Nb3Pt deposited on AlGaN2(0001) was studied in ML-DFT (r2SCAN), where its interface energy equals 0.85 J/m².
Within ML-DFT (r2SCAN), Au2Pb deposited on AlAs(110) is found to have an interface energy of 0.61 J/m².
Within ML-DFT (r2SCAN), Zr5Ge3 deposited on β-Ga2O3(010) is found to have an interface energy of -0.81 J/m².
Re deposited on AlGaAs2(110) was studied in ML-DFT (r2SCAN), where its interface energy equals 1.53 J/m².
Within ML-DFT (r2SCAN), CuAl2 deposited on InGaP2(110) is found to have an interface energy of 0.69 J/m².
Within ML-DFT (r2SCAN), ErSi deposited on H-terminated diamond(100) is found to have an interface energy of 1.54 J/m².
Within ML-DFT (r2SCAN), ReO3 deposited on Ge(100) is found to have an interface energy of -0.41 J/m².
TaB2 deposited on InAlP2(001) was studied in ML-DFT (r2SCAN), where its interface energy equals 1.02 J/m².